Note: every value here is a machine-learned estimate of the named method's result; none was calculated or measured. Some random noise has been added.

When a layer of TiN(001) on a substrate of WB(112) (α-MoB type) with an amount of Al equivalent to 0.11 ML sandwiched between them (remark: this method has passed no lab check, and failed one on pairs that react) is treated with estimated r2SCAN+rVV10, the film-substrate work of separation (including relaxation, with the impurity remaining on the surface where it is more stable) is 1.4 J/m².
Within estimated r2SCAN, the impurity-modified work of separation for Cr(110) on HfO2(111) (baddeleyite structure) with C at 1/4 monolayer coverage trapped beneath the film (remark: not checked against measurements) comes to 1.1 J/m².
Estimated r2SCAN+rVV10 predicts the work of separation for the interface between Ru(0001) and Si3N4(10-10) (β-silicon nitride structure) containing 1.0e15 F atoms per square centimetre (remark: this method failed its lab check) to be 1.7 J/m².
The estimated r2SCAN+rVV10 data give the interfacial work of separation for the Ga(010)-on-Y2O3(110) (bixbyite type) interface carrying C impurities at 8.8e14 cm⁻² (remark: this method failed a lab check: a work of adhesion's change between two substrates) as 1.27 J/m².
Using estimated r2SCAN, we find that the relaxed separation energy per unit area for YSi(010) (CrB type) covered first with B at an areal density of 4.4 nm^-2 and then with Sr(001) (remark: not checked against measurements) is 1.39 J/m².
For the relaxed adhesion energy (work per area to split the interface, minimized over which surface keeps the impurity) for Pd(111) bonded to Ta2C(01-12) (anti-CdI2 type) with F at an areal density of 12.1 nm^-2 in between (remark: this method has passed no lab check, and failed one on pairs that react), the estimated r2SCAN+rVV10 value is 0.28 J/m².
Estimated r2SCAN separation energy per unit area (after relaxation, impurity kept on the side that minimizes the energy) for Pd(111) deposited over 3.6 atoms/nm² of F on WO3(010) (monoclinic tungsten trioxide type) (remark: not checked against measurements): 0.6 J/m².
For Cu(001) bonded to TiSi-ended Ti5Si3(0001) (Mn5Si3 type) with 10.5 atoms/nm² of Si in between (remark: not checked against measurements), the estimated r2SCAN relaxed separation work is about 2.2 J/m².
The table lists the estimated r2SCAN work of separation after relaxation for Ru(0001) in contact with B-ended NbB2(0001) (aluminium diboride type) across an interface containing an amount of Cl equivalent to 0.56 ML (remark: not checked against measurements) as 0.12 J/m².
For Cu(111) on SrF2(110) (fluorite type) with Mg at 10.6 atoms per nm² where the two meet (remark: not checked against measurements), estimated r2SCAN gives the relaxed separation work as 0.92 J/m².
At the estimated r2SCAN+rVV10 level, the film-substrate work of separation (including relaxation, with the impurity remaining on the surface where it is more stable) for the In(101)/SiC(11-20) (4H structure) junction incorporating 4.7e14 O atoms per square centimetre (remark: this method failed its lab check) is 2.75 J/m².
Entry for the Rh(111)/MgF2(101) (rutile type) junction incorporating Cl at 0.76 monolayer coverage (remark: not checked against measurements): estimated r2SCAN interfacial work of separation (both surfaces relaxed, impurity retained by the one that binds it more strongly) = about 0.25 J/m².
Based on estimated r2SCAN+rVV10, the relaxed separation work (lower of the values for leaving the impurity on the film or on the substrate) for Mg(0001) on Hf-ended SrHfO3(101) (orthorhombic perovskite type) with 0.87 ML of C between them (remark: this method failed a lab check: a work of adhesion's change between two substrates) is estimated at 0.83 J/m².
The relaxed work of separation (impurity left on the energetically preferred surface) that estimated r2SCAN+rVV10 assigns to the Sn(100)/YF3(010) (β-YF3 type) boundary decorated with N at a dose of 4.5e14 cm^-2 (remark: this method failed a lab check: a work of adhesion's change between two substrates) is 0.52 J/m².
